## Zn0.52In0.27Ga0.16Zr0.05O1.265 glass
ML-r2SCAN+rVV10 results
remark: a learned potential made the glass
Young's modulus E: 101 GPa

## Si–B–N glass (82 at.% Si, 9 at.% B and 9 at.% N, 2.525 g/cc)
ML-r2SCAN+rVV10 results
remark: a learned potential made the glass
Young's modulus E: 134 GPa

## Zn0.52Ta0.39Sc0.09O1.63 glass
ML-r2SCAN+rVV10 results
remark: a learned potential made the glass
Young's modulus E: 97 GPa

## amorphous Si58H42 at 2.238 g/cm³
ML-r2SCAN+rVV10 results
remark: a learned potential made the glass
Young's modulus E: 91 GPa

## Al0.37In0.33Lu0.19Ga0.11O1.5 glass
ML-r2SCAN+rVV10 results
remark: a learned potential made the glass
Young's modulus E: 118 GPa

## Ag0.04Ge0.06Sb0.11Te0.79 glass
ML-r2SCAN+rVV10 results
remark: a learned potential made the glass
Young's modulus E: 22.0 GPa

## amorphous Mg49Ni47B4 oxynitride with 34% N
ML-r2SCAN+rVV10 results
remark: a learned potential made the glass
Young's modulus E: 111 GPa

## La0.45Al0.29Zr0.26O1.63 glass
ML-r2SCAN+rVV10 results
remark: a learned potential made the glass
Young's modulus E: 101 GPa

## Al0.66Zn0.28Ti0.06O1.39 glass
ML-r2SCAN+rVV10 results
remark: a learned potential made the glass
Young's modulus E: 131 GPa

## Co0.42Si0.58 glass (2.253 g/cc)
ML-r2SCAN+rVV10 results
remark: a learned potential made the glass
Young's modulus E: 167 GPa

## Si0.84B0.09Al0.07O1.92 glass
ML-r2SCAN+rVV10 results
remark: a learned potential made the glass
Young's modulus E: 64 GPa

## Ag0.26Mg0.08Te0.66 glass
ML-r2SCAN+rVV10 results
remark: a learned potential made the glass
Young's modulus E: 33.2 GPa